Task: estimate the ML-HSE06 with spin–orbit coupling result for In0.1875Al0.8125As0.125P0.875/AlAs, (001) orientation, at the in-plane lattice constant of AlAs0.5P0.5 (remark: this method failed a lab check).
Answer: ΔEc (AlAs relative to In0.1875Al0.8125As0.125P0.875) 0.09 eV

Q: What does ML-HSE06 with spin–orbit coupling give for Zn0.6875Mg0.3125S0.1875Se0.8125/Cd0.5625Hg0.4375S, (110) orientation, at the in-plane lattice constant of GaAs (remark: this method failed a lab check)?
A: The ΔEc (Hg0.4375Cd0.5625S relative to Zn0.6875Mg0.3125S0.1875Se0.8125) is -1.31 eV.

Q: What does ML-HSE06 with spin–orbit coupling give for MgSe0.625S0.375/GaSb0.9375As0.0625, (001) orientation, at the in-plane lattice constant of Zn0.6875Cd0.3125S (remark: this method failed a lab check)?
A: The ΔEc (GaAs0.0625Sb0.9375 relative to MgS0.375Se0.625) is -0.28 eV.

Task: estimate the ML-HSE06 with spin–orbit coupling result for In0.25Ga0.75As0.4375P0.5625/MgSe0.0625S0.9375, (110) orientation, at the in-plane lattice constant of ZnTe (remark: this method failed a lab check).
Answer: ΔEc (MgS0.9375Se0.0625 relative to In0.25Ga0.75As0.4375P0.5625) 1.02 eV

Q: What does ML-HSE06 with spin–orbit coupling give for Al0.8125Ga0.1875As/Si0.71875Ge0.25Sn0.03125 on GaAs(001) (remark: this method failed a lab check)?
A: The ΔEc (Si0.71875Ge0.25Sn0.03125 relative to Al0.8125Ga0.1875As) is -0.47 eV.

Task: estimate the ML-HSE06 with spin–orbit coupling result for Cd0.8125Zn0.1875Te/Hg0.375Cd0.625Se0.5625Te0.4375, (001) orientation, at the in-plane lattice constant of CdTe (remark: this method failed a lab check).
Answer: ΔEc (Hg0.375Cd0.625Se0.5625Te0.4375 relative to Zn0.1875Cd0.8125Te) -0.88 eV

Task: estimate the ML-HSE06 with spin–orbit coupling result for Ga0.125Al0.875As/In0.4375Al0.0625Ga0.5P, (110) orientation, at the in-plane lattice constant of GaAs (remark: this method failed a lab check).
Answer: ΔEc (In0.4375Al0.0625Ga0.5P relative to Al0.875Ga0.125As) 0.07 eV

Q: What does ML-HSE06 with spin–orbit coupling give for Cd0.625Zn0.375Se/InP0.875As0.125, (001) orientation, at the in-plane lattice constant of In0.125Ga0.875As (remark: this method failed a lab check)?
A: The ΔEc (InAs0.125P0.875 relative to Zn0.375Cd0.625Se) is 0.14 eV.